Machine-learning estimates for known or invented materials (not calculations):

We ran ML-r2SCAN+U on LiMnRuO6 (space group P312) and found that its hole density of states mass is 6 m_e.
When KBMoPbO4F4 (space group P-1, #2) is calculated with ML-r2SCAN+rVV10, the hole density of states mass is 7 m_e.
We ran ML-r2SCAN+rVV10 on RbYZnSe3 (space group Cmcm) and found that its hole density of states mass is 1.3 m_e.
When AcAlO3 (space group Cmcm) is calculated with ML-r2SCAN meta-GGA, the hole density of states mass is 5 m_e.
When AlSr2GeP (space group P21/m, #11) is calculated with ML-r2SCAN meta-GGA, the hole density of states mass is 0.5 m_e.
We ran ML-r2SCAN meta-GGA on PuY3O7 (space group C2221, #20) and found that its hole density of states mass is 4 m_e.
When CsCr5S8 (space group R-3m) is calculated with ML-r2SCAN+rVV10, the hole density of states mass is 4 m_e.
We ran ML-r2SCAN+rVV10 on Pb2GeS4 (space group P21/c) and found that its hole density of states mass is 2.3 m_e.
When PdTeS3 (space group P-1) is calculated with ML-r2SCAN+rVV10, the hole density of states mass is 1.7 m_e.
We ran ML-r2SCAN+rVV10 on PtV6Sr3S29 (space group Pbcm, #57) and found that its hole density of states mass is 5 m_e.
We ran ML-r2SCAN+U on Mn2CoZn2LiO8 (space group P43212, #96) and found that its hole density of states mass is 6 m_e.
When BaLi2GeSSe3 (space group Cm, #8) is calculated with ML-r2SCAN+rVV10, the hole density of states mass is 0.9 m_e.
We ran ML-r2SCAN+rVV10 on NbK2S3 (space group P-1, #2) and found that its hole density of states mass is 9 m_e.
When Si25H35InO4 (space group P1, #1) is calculated with ML-r2SCAN+rVV10, the hole density of states mass is 5 m_e.
We ran ML-r2SCAN+rVV10 on RbTlWS4 (space group P21/m) and found that its hole density of states mass is 2.8 m_e.
When PbSnCs2Br2Cl4 (space group P4/mbm, #127) is calculated with ML-r2SCAN+rVV10, the hole density of states mass is 0.22 m_e.
When Bi3Sr9SbAsP (space group I4/mmm, #139) is calculated with ML-r2SCAN+rVV10, the hole density of states mass is 1.7 m_e.
We ran ML-r2SCAN meta-GGA on YScCa2P6 (space group P21/c, #14) and found that its hole density of states mass is 1.2 m_e.
We ran ML-r2SCAN+rVV10 on Se36H28As2NiO2 (space group P-1) and found that its hole density of states mass is 4 m_e.
When Bi4CoGa7O18 (space group P2) is calculated with ML-r2SCAN+U, the hole density of states mass is 9 m_e.
We ran ML-r2SCAN+rVV10 on Mg6AsPN2 (space group I-42m) and found that its hole density of states mass is 1.4 m_e.
When Ba2SbAsSe3S3 (space group Cm, #8) is calculated with ML-r2SCAN+rVV10, the hole density of states mass is 2.4 m_e.
We ran ML-r2SCAN meta-GGA on RbNa2TaO4 (space group I-42m) and found that its hole density of states mass is 15 m_e.
We ran ML-r2SCAN+U on VMgTlBr6 (space group C2, #5) and found that its hole density of states mass is 2.4 m_e.